ML estimates for known or invented materials (not first-principles results):

Cr(110) on B2O3(01−11) (trigonal boria structure)
functional: ML-r2SCAN+rVV10
remark: this method failed a lab check
ideal work of separation (W_sep): 0.79 J/m^2